Surrogate-model predictions for real and hypothetical materials (not calculations):

[ML-GGA-PBEsol] Nb4RePt2 in I4/mmm: net magnetization = 0.000 μB per atom